* La2MnO5 [P4/mmm], neutral O vacancy, O-rich: ML-r2SCAN+U formation energy E_f 1.4 eV
* orthorhombic Li2Te2O5 (lithium ditellurite) [Pbcn, no. 60], V_{O}⁰, oxygen chemical potential at its upper limit: ML-r²SCAN formation energy E_f 2.8 eV
* triclinic Li6Ba6SbO4(AsO4)5 [P1, no. 1], V_{O}⁰, oxygen chemical potential at its upper limit: ML-r²SCAN formation energy E_f 1.9 eV
* tetragonal Sr2CaAsN [P4/mmm, no. 123], V_{N}⁰, nitrogen chemical potential at its upper limit: ML-r²SCAN formation energy E_f 2.6 eV
* monoclinic Ag2Te2SeS [P21, no. 4], V_{Te}⁰, tellurium chemical potential at its upper limit: ML-r2SCAN+rVV10 formation energy E_f 0.8 eV
* monoclinic MgGeSiO5 [C2/c, no. 15], V_{O}⁰, oxygen chemical potential at its upper limit: ML-r²SCAN formation energy E_f 5.1 eV
* monoclinic C6H6N2O2S [P21/c, no. 14], V_{S}⁰, sulfur chemical potential at its upper limit: ML-r²SCAN formation energy E_f 1.1 eV
* orthorhombic TeO3 (tellurium(VI) oxide) [Pbcm, no. 57], V_{O}⁰, oxygen chemical potential at its upper limit: ML-r²SCAN formation energy E_f 1.8 eV
* LiGaSn2(BO3)4 [R-3], neutral O vacancy, O-rich: ML-r²SCAN formation energy E_f 5.1 eV
* hexagonal KCuBi [P-62m, no. 189], V_{Bi}⁰, bismuth chemical potential at its upper limit: ML-r2SCAN+rVV10 formation energy E_f 1.3 eV
* triclinic In4Sn2W3Se7S [P-1, no. 2], V_{Se}⁰, selenium chemical potential at its upper limit: ML-r2SCAN+rVV10 formation energy E_f 2.8 eV
* rhombohedral Ba3Bi2Te6 [R-3m, no. 166], V_{Te}⁰, tellurium chemical potential at its upper limit: ML-r2SCAN+rVV10 formation energy E_f 2.0 eV
* tetragonal Hf2VSi2 [P4/mbm, no. 127], v_{Si}⁰, silicon chemical potential at its upper limit: ML-r²SCAN formation energy E_f 3.6 eV
* D022-type trinickel aluminide, V_{Ni}⁰, nickel chemical potential at its upper limit: ML-r²SCAN formation energy E_f 1.5 eV
* Th7GeSe5 [Cmcm], neutral Se vacancy, Se-rich: ML-r²SCAN formation energy E_f 4.2 eV
* hexagonal Hf2SiGe [P63/mmc, no. 194], V_{Si}⁰, silicon chemical potential at its upper limit: ML-r²SCAN formation energy E_f 2.8 eV
* monoclinic Ca5SeS4 [C2/m, no. 12], V_{S}⁰, sulfur chemical potential at its upper limit: ML-r²SCAN formation energy E_f 5.4 eV
* monoclinic Zn2Zr3S8 [C2/m, no. 12], V_{S}⁰, sulfur chemical potential at its upper limit: ML-r²SCAN formation energy E_f 3.0 eV
* hexagonal Rb8ThBr4Cl8 [P-6, no. 174], V_{Br}⁰, bromine chemical potential at its upper limit: ML-r2SCAN+rVV10 formation energy E_f 4.3 eV
* cubic Dy4Ir7Ge6 [Im-3m, no. 229], V_{Ir}⁰, iridium chemical potential at its upper limit: ML-r²SCAN formation energy E_f 1.9 eV
* trigonal In2VN3 [P-3m1, no. 164], v_{N}⁰, nitrogen chemical potential at its upper limit: ML-r²SCAN formation energy E_f 0.5 eV
* trigonal Nb2InPb [P3m1, no. 156], V_{In}⁰, indium chemical potential at its upper limit: ML-r²SCAN formation energy E_f 1.9 eV
* orthorhombic Zr2Pt [Pnma, no. 62], V_{Zr}⁰, zirconium chemical potential at its upper limit: ML-r²SCAN formation energy E_f 2.4 eV
* monoclinic Sc2Hf2N3 [C2/m, no. 12], V_{N}⁰, nitrogen chemical potential at its upper limit: ML-r²SCAN formation energy E_f 4.6 eV